Calculated results with some random noise added

With approximate HSE06, we obtain for the Ca-on-Ga substitution directly beside an empty Ga lattice site in α-GaN (remark: Ca_Ga–v_Ga(+2) can rearrange into a lower defect; the host may rearrange around Ca_Ga–v_Ga(+2); Ca_Ga–v_Ga can rearrange into a lower defect) a binding energy (positive if they attract) (Ca_Ga(+1) + v_Ga(+1) → Ca_Ga–v_Ga(+2)) of 2.61 eV.
With approximate HSE06, we obtain for Hf on Al's site next to Mg on Al's site in alpha-Al2O3 a binding energy of the +1 complex of 0.73 eV.
Calculations on the nearest-neighbour configuration of the S-on-C substitution and Ge on the Si sublattice in 4H-SiC [P63mc] with approximate HSE06 yield a neutral-state association energy of -0.39 eV.
With approximate HSE06, we obtain for the Y_Zr substitutional defect in the first coordination shell of the Al-on-Si substitution in ZrSiO4 [I41/amd] (remark: the host may rearrange around Al_Si–Y_Zr(+1)) a binding energy (positive if they attract) (Al_Si(+1) + Y_Zr(0) → Al_Si–Y_Zr(+1)) of 0.61 eV.